Machine-learning estimates, not calculations

surrogate HSE gives As on In's site next to N on O's site in bixbyite In2O3 (Ia-3) an Eb (neutral pair from neutral constituents, positive = bound) of 1.85 eV.
ML-estimated HSE predicts that the complex formed by a Sn substitutional on Ga and a Li substitutional on Ga in wurtzite GaN (P6₃mc) has an Eb (Li_Ga[0] + Sn_Ga[1+] -> (Li_Ga–Sn_Ga)[1+], positive = bound) of 0.26 eV.
ML-estimated HSE gives the complex formed by Mn in an interstitial position and a P substitutional on S in 2H-MoS₂ (P6₃/mmc) (remark: shallow levels aren't counted) a (1+/0) donor level above the valence band of 1.19 eV.
ML-estimated HSE predicts that the complex formed by a Zr substitutional on C and a Ba substitutional on Si in 4H-SiC (P6₃mc) has an Eb (neutral pair from neutral constituents, positive = bound) of 2.71 eV.
estimated HSE predicts that the complex formed by a P substitutional on Hf and a N substitutional on O in monoclinic HfO₂ (P2₁/c) has an Eb (N_O[3+] + P_Hf[1+] -> (N_O–P_Hf)[4+], positive = bound) of 1.66 eV.
ML-HSE gives the complex formed by Na in an interstitial position and a Na substitutional on Si in alpha-quartz SiO₂ an Eb (Na_Si[0] + Naᵢ[1+] -> (Na_Si–Naᵢ)[1+], positive = bound) of 1.4 eV.
ML-estimated HSE gives vanadium migration by the vacancy mechanism in Si (Fd-3m) (diamond-cubic, on Si's site, paired with a vacancy of Si, charge 0) a migration barrier of 1.7 eV.
ML-predicted HSE gives Pt on Si's site next to a vacancy of Si in zinc-blende SiGe (F-43m) (an ordered alloy) an Eb (neutral pair from neutral constituents, positive = bound) of 0.82 eV.
estimated HSE gives the complex formed by Cr in an interstitial position and a substitutional S atom in diamond-cubic Ge an Eb (S_Ge[0] + Crᵢ[0] -> (S_Ge–Crᵢ)[0], positive = bound) of 1.39 eV.
estimated r²SCAN predicts that Mo migration by the interstitial mechanism in AlAs (F-43m) (zinc-blende, charge +2) has a migration barrier of 1.34 eV.
ML-HSE gives the complex formed by a Zn substitutional on Zr and an Y substitutional on Zr in monoclinic ZrO₂ (P2₁/c) an Eb (Y_Zr[1-] + Zn_Zr[2-] -> (Y_Zr–Zn_Zr)[3-], positive = bound) of -0.2 eV.
ML-predicted HSE gives the complex formed by an O substitutional on P and a Ge substitutional on Ga in zinc blende GaP (F4̄3m) an Eb (Ge_Ga[1+] + O_P[1-] + 2 e⁻ -> (Ge_Ga–O_P)[2-], positive = bound) of 1.29 eV.
estimated HSE gives Ga migration by the interstitial mechanism in ZrSiO4 (I41/amd) (zircon-type, charge +3) a migration barrier of 0.31 eV.
estimated HSE gives the complex formed by a Zn substitutional on W and a Fe substitutional on W in 2H-WSe₂ an Eb (Fe_W[0] + Zn_W[2-] -> (Fe_W–Zn_W)[2-], positive = bound) of 0.09 eV.
estimated HSE gives Mg on Zn's site next to interstitial Cl in wurtzite ZnO (P63mc) an Eb (Mg_Zn[0] + Clᵢ[1+] -> (Mg_Zn–Clᵢ)[1+], positive = bound) of 0.13 eV.
surrogate HSE predicts that the complex formed by Li in an interstitial position and an In-site vacancy in CuAu-I ordered InGaAs₂ (P4̄m2) (ordered mixed crystal) has an Eb (V_In[2-] + Liᵢ[1+] -> (V_In–Liᵢ)[1-], positive = bound) of 0.98 eV.